Estimates, from a fitted model

ML-estimated band gap [eV]
AgAs0.32Al0.68S2 = 2.54
Ba0.2Cu2.8NO0.396 = 1.23
cesium lithium gadolinium chloride Cs2LiGdCl6 = 6.20
BeTe0.8Se0.2 = 2.84
HgBaGeS4 = 3.12
AsH5CI1.62Br1.38N2 = 2.17
Te2C = 1.70
manganese niobium strontium oxide Mn3Nb2SrO9 = 2.45
Ba2SnTe2S2 = 1.45
terbium oxide Tb5O7 (space group C2/m, no. 12) = 4.77
Cd3Ga3As5 = 0.72
Sb0.04Bi1.96O3 = 2.91
As2SeI2O11 = 3.66
MnO0.95Se0.05 = 3.68
Cd0.01Ge0.99As0.99Se0.01 = 0.95
ZnGeWO6 = 3.62